Estimated by a model fitted to DFT

ML-r2SCAN+rVV10 gives Pnma Ir2Si(010) on F-43m BeSe(100) (remark: this method failed a lab check: work of separation) a work of separation of 1.54 J/m².
ML-r2SCAN+rVV10 gives Zr5Te6(10-11) with a Cs(100) overlayer a work of separation of 0.75 J/m².